Values estimated by a neural network for materials that may not exist (not simulated directly).

formula; theory; remark; work of separation W_sep [J/m²]
K2MgH4(001) on BaSnF6(11-20); ML-r2SCAN+rVV10; this method failed a lab check; 0.29